Surrogate-model predictions

surrogate r2SCAN+rVV10 predicts that a tetragonal Bi₂OS₂ (001)/orthorhombic PtF₄ (100) stack has a work of separation of 1.15 J/m².

surrogate r2SCAN+rVV10 predicts that a tetragonal MoO₂ (100)/tetragonal Hf₂Si (101) stack has a work of separation of 3.5 J/m².